ML-r²SCAN+rVV10 predicts that the (10-11) surface plane of Mg3PdTe12Tl4 (R-3) (from the bulk band edges) has an electron affinity of 4.34 eV.